Surrogate-model predictions

| formula | symmetry | system | method | remark | result |
|---|---|---|---|---|---|
| BeO | P63mc | +1 state of the P_Be-V_Be pair, wurtzite | ML-predicted r2SCAN | - | kinetic barrier to long-range diffusion 3.02 eV |
| β-Ga2O3 | - | Mo at a Ga site paired with substitutional Ti on the Ga sublattice | surrogate HSE06 | - | binding energy (positive if they attract) (Mo_Ga(+2) + Ti_Ga(+1) → Mo_Ga–Ti_Ga(+3)) -0.69 eV |
| AlN | P63mc | +1 state of Ta interstitial, wurtzite | ML-r2SCAN | - | diffusion barrier 1.89 eV |
| MgO | Fm-3m | La-on-Mg substitution paired with the Li_Mg substitutional defect at nearest-neighbour distance | ML-estimated HSE06 | - | binding energy of the complex formed via La_Mg(+1) + Li_Mg(-1) → La_Mg–Li_Mg(0) 0.59 eV |
| 4H-SiC | P63mc | substitutional S on the Si site paired with the Cl-on-C substitution at nearest-neighbour distance | estimated HSE06 | - | binding energy (Fermi level at the conduction band's bottom) 2.12 eV |
| zinc-blende CdTe | F-43m | single Cd vacancy directly beside Mn substituting for Cd | ML-estimated HSE06 | - | fixed-charge binding energy for Mn_Cd(0) + v_Cd(-2) → Mn_Cd–v_Cd(-2) 0.06 eV |
| BAs | - | interstitial Mo carrying total charge 0, zinc-blende | surrogate r2SCAN | - | long-range migration barrier 2.52 eV |
| bulk 2H-MoS2 | - | vacancy of S next to interstitial O | ML-predicted HSE06 | shallow levels aren't counted | E_C − ε(0/-1) 0.53 eV |
| bulk 2H-WS2 | - | one O atom in place of a host S atom as a nearest neighbour of Sn occupying one W site | estimated HSE06 | shallow levels aren't counted | 0/-1 thermodynamic level (from VBM) 0.24 eV |
| anatase TiO2 | I41/amd | Mn_Ti-N_O pair | ML-HSE06 | - | binding energy (positive if they attract) (Mn_Ti(-1) + N_O(+4) → Mn_Ti–N_O(+3)) 1.05 eV |
| zircon, ZrSiO4 | - | Ti on Si's site next to interstitial Mn | ML-estimated HSE06 | - | energy released by the reaction Ti_Si(-1) + Mn_i(-1) → Ti_Si–Mn_i(-2) 0.44 eV |
| β-Si3N4 | P63/m | Ca on Si's site next to Na on Si's site | ML-estimated HSE06 | - | defect-pair binding energy for Ca_Si(-2) + Na_Si(-1) → Ca_Si–Na_Si(-3) 0.23 eV |
| rhombohedral LaAlO3 | - | one Si atom in place of a host Al atom in the first coordination shell of a single Ca atom replacing Al | ML-estimated HSE06 | - | binding energy (positive if they attract) (Ca_Al(-1) + Si_Al(+1) → Ca_Al–Si_Al(0)) 0.3 eV |
| silicon | - | interstitial Co next to interstitial Mn | ML-estimated HSE06 | - | reaction energy gain for Co_i(+1) + Mn_i(+1) → Co_i–Mn_i(+2) 0.06 eV |
| bixbyite In2O3 | - | nearest-neighbor pair of Y substituting for In and an Al_In substitution | ML-predicted HSE06 | shallow levels aren't counted | +1/0 thermodynamic level (from VBM) 0.51 eV |
| HfZrO4 | Pc | Na-on-Zr substitution in the first coordination shell of Lu at a site normally held by Zr, an ordered alloy | ML-HSE06 | shallow levels aren't counted | ε(-1/-2) − E_V 1.27 eV |
| SnO2 | P42/mnm | migration of interstitial Mo, rutile, charge +4 | estimated r2SCAN | - | activation energy for migration 1.37 eV |
| monoclinic ZrO2 | - | interstitial F beside interstitial Cr | estimated HSE06 | - | defect-pair binding energy for Cr_i(-1) + F_i(-1) → Cr_i–F_i(-2) 0.09 eV |
| hexagonal La2O3 | P-3m1 | P_La-Se_O pair | estimated HSE06 | shallow levels aren't counted | thermodynamic charge transition level (+2/0) from the valence band 3.77 eV |
| polar orthorhombic HfO2 | - | substitutional Hf on the O sublattice paired with W at a Hf site | ML-HSE06 | shallow levels aren't counted | -3/-4 charge-state transition energy above the VBM 5.42 eV |
| hexagonal GaN | - | beryllium interstitial beside titanium at a gallium site | ML-predicted HSE06 | - | neutral binding energy 0.68 eV |
| α-quartz SiO2 | - | complex of Ag on the Si sublattice and S on the O sublattice at nearest-neighbour separation | ML-estimated HSE06 | shallow levels aren't counted | +3/+2 thermodynamic level (from VBM) 0.64 eV |
| rutile GeO2 | P42/mnm | substitutional As on the Ge site paired with Li on the Ge sublattice at nearest-neighbour distance | surrogate HSE06 | - | binding energy of the pair in charge state +2 0.16 eV |
| zinc-blende InP | - | single Na atom replacing In immediately neighbouring Se at a site normally held by P | ML-estimated HSE06 | shallow levels aren't counted | E_C − ε(0/-1) 1.23 eV |
| theta-Al2O3 | - | nearest-neighbor pair of a vacant Al site and Y replacing an Al atom | estimated HSE06 | - | complex binding energy with E_F at the valence band's top 0.51 eV |
| zinc-blende ZnS | - | Ge substituting for Zn next to Hf substituting for Zn | ML-predicted HSE06 | shallow levels aren't counted | E(+4/+2) − E_VBM 0.78 eV |
| Sc2O3 | Ia-3 | -3 state of vacancy-mediated La_Sc (V_Sc partner), bixbyite | estimated r2SCAN | - | migration enthalpy 2.87 eV |
| diamond | - | Sn on the C sublattice in the first coordination shell of W at a site normally held by C | ML-predicted HSE06 | - | reaction energy gain for Sn_C(0) + W_C(+1) → Sn_C–W_C(+1) -0.46 eV |
| WSe2 | - | interstitially diffusing Sn in the +1 charge state, bulk 2H | surrogate HSE06 | - | energy barrier for diffusion (excluding formation) 1.38 eV |
| diamond-cubic Ge | Fd-3m | nearest-neighbor pair of interstitial Fe and an In_Ge substitution | ML-estimated HSE06 | - | binding energy with the Fermi level at mid-gap 0.45 eV |
| LiTaO3 | - | As substituting O and migrating via a O vacancy in the +1 charge state, rhombohedral | estimated r2SCAN | - | kinetic barrier to long-range diffusion 2.55 eV |
| bulk hexagonal BN | - | Nb on the B site paired with a H atom at an interstitial site | ML-estimated HSE06 | - | pair binding energy (Nb_B(+1) + H_i(-1) → Nb_B–H_i(0)) 2.9 eV |